Estimated by a model fitted to DFT

We ran estimated r2SCAN+rVV10 on AcH$_{2}$(110)/Ta$_{3}$B$_{2}$(111) and found that its separation work is 1.83 J/m².